Properties predicted by machine learning for possibly hypothetical materials (not simulated directly):

* lutetium titanium antimonide (LuTiSb) (#139), (001) slab: ML-RPBE S adsorption energy (RPBE) -1.86 eV
* In-Ir compound In₃Ir (#194), (0001) slab: an ML model of the study of adsorption in HSE06+D4 (starting from r2SCAN's structures) E_ads(C) from HSE06+D4 3.89 eV
* lutetium manganese selenide (Lu₄MnSe₇) (#12), (001) slab: ML-RPBE H adsorption energy (RPBE) 0.79 eV
* Ta-Ni-Au compound TaNi₄Au (#216), (110) slab: ML-RPBE OH adsorption energy (RPBE) -1.08 eV
* La2MgPt2 (C2/c), (11-1) surface: an ML model of the study of adsorption in HSE06+D4 (starting from r2SCAN's structures) E_ads(H) from HSE06+D4 -0.82 eV
* Li-Pt-Sn compound LiPtSn (#194), (101̄0) slab: ML-r²SCAN oxygen adsorption energy calculated with the r²SCAN functional -0.05 eV
* cobalt rhodium germanide (CoRhGe) (#46), (310) slab: ML-r²SCAN hydrogen adsorption energy calculated with the r²SCAN functional -0.71 eV
* palladium tin silicide (Pd₃Sn₂Si) (#14), (010) slab: ML-r²SCAN sulfur adsorption energy calculated with the r²SCAN functional -0.86 eV
* lithium manganese oxide (Li₁₁Mn₃O₁₈) (#167), (0001) slab: ML-RPBE O adsorption energy (RPBE) 2.69 eV
* Ta3Cr3C (Fd-3m), (311) surface: ML-RPBE N adsorption energy (RPBE) -2.66 eV
* Tl2ZrSe3 (P21/m), (011) surface: an ML model of the study of adsorption in HSE06 (starting from r2SCAN+rVV10's structures) CO adsorption energy (HSE06) -0.22 eV
* cobalt aluminum boride (CoAlB) (#216), (110) slab: ML-r²SCAN fluorine adsorption energy calculated with the r²SCAN functional -1.58 eV
* Ca₂Na₅SF₂(101̄1) (#164): ML-r²SCAN oxygen adsorption energy calculated with the r²SCAN functional -1.81 eV
* yttrium technetium rhodium boride (Y₂TcRh₅B₂) (#139), (001) slab: an ML model of the study of adsorption in HSE06+D4 (starting from r2SCAN's structures) E_ads of CO (HSE06+D4) -2.57 eV
* Y-Cu-Ga compound Y₂CuGa₁₆ (#160), (101̄1) slab: an ML model of the study of adsorption in HSE06 (starting from r2SCAN's structures) OH adsorption energy (HSE06) -0.63 eV
* Ni-Ga-Ag compound Ni₃GaAg (#221), (110) slab: an ML model of the study of adsorption in HSE06 (starting from r2SCAN's structures) OH adsorption energy (HSE06) -0.17 eV